Formula	Space group	Method	Conduction-band effective mass [m_e]
Zn2MnSiO6	P21	ML-r2SCAN+U	4
hexagonal RbNb₃O₆(TcO₃)₂	P6₃	ML-DFT (r2SCAN)	5
monoclinic Mn₃SiSe₅	P2₁/c	ML-r2SCAN+rVV10	2.0
triclinic C₁₁H₇IFN₃O	P1̄	ML-r2SCAN+rVV10	6
rhombohedral GeV(BO₃)₂	R3̄	ML-r2SCAN+U	1.3
rhombohedral KInO₂	R3̄m	ML-DFT (r2SCAN)	0.3
tetragonal Cs₂SrF₄	I4/mmm	ML-DFT (r2SCAN)	0.5
rhombohedral RbPO₂NH	R3̄	ML-DFT (r2SCAN)	0.5
H23C30N7F16	Pnnm	ML-r2SCAN+rVV10	7
tetragonal BaMg₂P₂	I4/mmm	ML-DFT (r2SCAN)	0.4
orthorhombic GaTaO₄	Cmmm	ML-DFT (r2SCAN)	0.6
orthorhombic Ag₄BiS₂F₇	Cmc2₁	ML-r2SCAN+rVV10	1.9